Estimates, from a fitted model

# ML-estimated low-frequency dielectric constant; ML-estimated coefficient of thermal expansion [10⁻⁶/K]; ML-estimated bulk modulus [GPa]
Ba3Ge3Bi2O12, 14.6 10.9 65
LiO4ScTi, 22.8 11.6 130
orthorhombic TbSiNbO6 (Pnma, #62), 17.9 6.1 140
NdTiNbO6, 34.7 7.5 140
monoclinic PdSe2Br6 (C2/c, #15), 6.3 30.7 12
Ba3Mg0.99Co0.01Ta2O9 (Pm-3m), 26.0 8.9 150
monoclinic As2PtO7 (P21/c, #14), 8.1 8.7 72
Ba0.8Sn0.2Te, 21.5 16.5 32
trigonal Li3LuSb2 (P-3m1, #164), 19.7 18.9 45
Sm2BaO4, 21.6 11.5 110
Ag2Ni3Se4, 16.4 16.0 79
Cu4N6O19, 4.91 24.1 16
Sr5Nb3TaO15, 39.7 10.9 130
EuHfFeSnO7, 22.1 5.6 170
CsC3, 5.8 22.8 22
orthorhombic O3PrTb (Pnma, #62), 23.9 9.5 150